Approximate values from a learned model for known or invented materials

Crystal	Symmetry	Functional	Bulk modulus [GPa]
Er2MgAlNi2Hg3	Immm	ML-DFT (r2SCAN)	88
Ba9SnTe10	P2_1	ML-DFT (PBEsol)	28.6
YIrB4	Cmmm	ML-DFT (r2SCAN)	233
La5S4Br	Cmcm	ML-DFT (r2SCAN)	74
Zr2CoGa	P4/mmm	ML-DFT (r2SCAN)	123
Zn2TeF8	C2/m	ML-DFT (r2SCAN)	77
Ni2Pd6Al	I4/mmm	ML-DFT (r2SCAN)	179
TaMn4Ga	F-43m	ML-DFT (r2SCAN)	118